{"compound": "VCu3S4", "space_group": "P-43m", "system": "Si incorporated on the vanadium sublattice", "method": "ML-HSE06", "remark": "further charges may be stable", "charge-state transition level (−/0) referenced to the VBM [eV]": 0.43}
{"compound": "monoclinic Pt5Se4 (001)/cubic AlAs (110) Schottky contact", "method": "ML-r²SCAN+rVV10 with HSE06 band edges", "remark": "this method failed a lab check", "barrier height Φ_Bn [eV]": 1.07}